| compound | symmetry | theory | sound velocity vT (shear mode) [km/s] |
|---|---|---|---|
| hexagonal Rb₂ThSi₃O₉ | P6₃/m, No. 176 | ML-r2SCAN meta-GGA | 2.66 |
| monoclinic La₃Ga₃NiPt | C2/m, No. 12 | ML-r2SCAN meta-GGA | 1.75 |
| rhombohedral ScNi₄Te₈ | R3̄m, No. 166 | ML-r2SCAN+rVV10 | 1.90 |
| Ca8AuSn2 | C2/m | ML-r2SCAN meta-GGA | 2.31 |
| Cd3Sc4O9 | R3 | ML-r2SCAN meta-GGA | 3.23 |
| hexagonal Zr₃Pd₄Si₂ | P6̄2m, No. 189 | ML-r2SCAN meta-GGA | 2.89 |
| AmOF | R-3m | ML-r2SCAN meta-GGA | 2.35 |
| orthorhombic Fe₂IrCuGa₄ | Amm2, No. 38 | ML-r2SCAN meta-GGA | 2.35 |
| monoclinic P₂O₃ | P2₁/c, No. 14 | ML-r2SCAN+rVV10 | 2.31 |
| ScPd8Ru3Pt4 | Pbam | ML-r2SCAN meta-GGA | 2.46 |
| tetragonal ZrRuAu₂ | I4/mmm, No. 139 | ML-r2SCAN meta-GGA | 2.21 |
| ZrGaPt | Pnma | ML-r2SCAN meta-GGA | 2.41 |
| cubic HfMnRhCo | F4̄3m, No. 216 | ML-r2SCAN meta-GGA | 2.58 |
| cubic Hf₆Zn₆N | Fd3̄m, No. 227 | ML-r2SCAN meta-GGA | 2.54 |
| hexagonal Sc₂Ni₁₂N₇ | P6̄, No. 174 | ML-r2SCAN meta-GGA | 3.17 |
| rhombohedral ordered Ga₀.₈Al₀.₂Sb | R3m, No. 160 | ML-r2SCAN+rVV10 | 2.53 |
| monoclinic CsBi(NO₃)Cl₃ | P2₁/c, No. 14 | ML-r2SCAN meta-GGA | 1.34 |
| rhombohedral LaCu₂Al | R3̄m, No. 166 | ML-r2SCAN meta-GGA | 2.15 |
| YNi2Au3 | P-3m1 | ML-r2SCAN meta-GGA | 1.78 |
| cubic V₆CaPd | Pm3̄, No. 200 | ML-r2SCAN meta-GGA | 3.05 |
| orthorhombic NbZr₂N₃ | Pnma, No. 62 | ML-r2SCAN meta-GGA | 4.58 |
| triclinic B₈H₂₀N₁₄Mg | P1̄, No. 2 | ML-r2SCAN+rVV10 | 2.80 |
| cubic Sc₄TiGa₁₂ | Im3̄m, No. 229 | ML-r2SCAN meta-GGA | 2.63 |
| orthorhombic Y₂HfTa₂Rh₅ | C222₁, No. 20 | ML-r2SCAN meta-GGA | 2.06 |